Predictions of a model fitted to DFT for materials that may not exist (not simulated directly)

Ca2NiSi2 in Pmmn by ML-r2SCAN meta-GGA => plasma frequency ω$_{p}$ 3.29 eV
HfZrAu4 in P4/mmm by ML-r2SCAN meta-GGA => plasma frequency ω$_{p}$ 2.87 eV
Ag6VSi in P4/mmm by ML-r2SCAN meta-GGA => plasma frequency ω$_{p}$ 3.56 eV
Pr$_{6}$NbCoSn$_{2}$Te$_{9}$ in #8 by ML-r2SCAN+rVV10 => plasma frequency ω$_{p}$ 0.94 eV
CeTi$_{3}$RhN$_{3}$ in #6 by ML-r2SCAN meta-GGA => plasma frequency ω$_{p}$ 2.57 eV
Hf$_{2}$N$_{2}$Te in #164 by ML-r2SCAN+rVV10 => plasma frequency ω$_{p}$ 2.10 eV
Zr$_{4}$NbPd$_{3}$ in #123 by ML-r2SCAN meta-GGA => plasma frequency ω$_{p}$ 4.29 eV
Al$_{3}$PdTe$_{8}$ in #12 by ML-r2SCAN+rVV10 => plasma frequency ω$_{p}$ 2.54 eV
Y$_{5}$Ga$_{2}$ in #72 by ML-r2SCAN meta-GGA => plasma frequency ω$_{p}$ 1.77 eV
Ni$_{2}$Cr$_{2}$Se$_{5}$ in #139 by ML-r2SCAN+rVV10 => plasma frequency ω$_{p}$ 2.50 eV
Ni6Sn5Ge2 in P-62m by ML-r2SCAN meta-GGA => plasma frequency ω$_{p}$ 4.89 eV
YSnSb4Te4 in R-3m by ML-r2SCAN meta-GGA => plasma frequency ω$_{p}$ 2.03 eV
TiVSn$_{2}$Os$_{2}$ in #46 by ML-r2SCAN meta-GGA => plasma frequency ω$_{p}$ 1.74 eV
Ti$_{2}$NbGa$_{3}$ in #65 by ML-r2SCAN meta-GGA => plasma frequency ω$_{p}$ 4.72 eV
Sr4Ca3Sb4PtAu2 in C2/m by ML-r2SCAN+rVV10 => plasma frequency ω$_{p}$ 0.93 eV
Hf$_{2}$PtP in #11 by ML-r2SCAN meta-GGA => plasma frequency ω$_{p}$ 3.55 eV
LaMgZr6GaGe5 in I-4m2 by ML-r2SCAN meta-GGA => plasma frequency ω$_{p}$ 2.46 eV
Sr$_{3}$Ni$_{3}$Sb$_{6}$Ir$_{2}$Rh in #160 by ML-r2SCAN meta-GGA => plasma frequency ω$_{p}$ 3.50 eV
HfCuSi$_{2}$ in #129 by ML-r2SCAN meta-GGA => plasma frequency ω$_{p}$ 4.55 eV
ZrMg$_{2}$Si$_{2}$ in #139 by ML-r2SCAN meta-GGA => plasma frequency ω$_{p}$ 3.85 eV
BaCa$_{3}$Tl$_{4}$ in #123 by ML-r2SCAN meta-GGA => plasma frequency ω$_{p}$ 4.87 eV
Ba$_{2}$Zn$_{3}$CdAu$_{6}$ in #63 by ML-r2SCAN meta-GGA => plasma frequency ω$_{p}$ 3.73 eV
Tb$_{3}$AgSe$_{3}$ in #225 by ML-r2SCAN+rVV10 => plasma frequency ω$_{p}$ 3.35 eV
CsRu$_{2}$P$_{2}$ in #139 by ML-r2SCAN, from the Fermi surface => mean plasma frequency 3.28 eV
RuW$_{6}$Fe in #6 by ML-r2SCAN meta-GGA => plasma frequency ω$_{p}$ 3.97 eV
Ta$_{2}$Pd$_{4}$Pt in #12 by ML-r2SCAN meta-GGA => plasma frequency ω$_{p}$ 3.44 eV
Pt14Te25 in P3 by ML-r2SCAN meta-GGA => plasma frequency ω$_{p}$ 1.94 eV
Y$_{4}$Ni$_{3}$Co in #123 by ML-r2SCAN meta-GGA => plasma frequency ω$_{p}$ 4.50 eV
Sr$_{2}$Au$_{6}$In in #164 by ML-r2SCAN meta-GGA => plasma frequency ω$_{p}$ 4.87 eV
Sr2ZrTa4Nb2C9 in Amm2 by ML-r2SCAN meta-GGA => plasma frequency ω$_{p}$ 3.49 eV
Y3Ni2Cu9 in Immm by ML-r2SCAN meta-GGA => plasma frequency ω$_{p}$ 3.83 eV
NiMoB in #63 by ML-r2SCAN meta-GGA => plasma frequency ω$_{p}$ 4.35 eV